# Learned estimates of DFT results (not first-principles results)

ML-r2SCAN with HSE06's shift run on (BaO)0.639(Al2O3)0.286(B2O3)0.075 glass (remark: a learned potential made the glass; this method failed a lab check) finished: predicted Tauc optical gap = 4.99 eV
ML-r2SCAN meta-GGA run on Ca2Rh3RuSi4 (space group P-4m2) finished: plasma frequency ωp = 4.08 eV